Within ML-r²SCAN, GeSi2N4 [Pnma, no. 62] is found to have an average linear thermal expansivity at T = 300 K of 2 ×10⁻⁶ K⁻¹.